1. monoclinic NiCeSb2 in P21/m, no. 11, V_Ce migration, path: the easiest: ML-r2SCAN on a learned potential's paths diffusion energy barrier 2.2 eV
2. pyrite-type PtAs2 (100)/cubic MnSe (100): ML-r2SCAN+rVV10 (remark: this method failed a lab check) W_sep 0.9 J m-2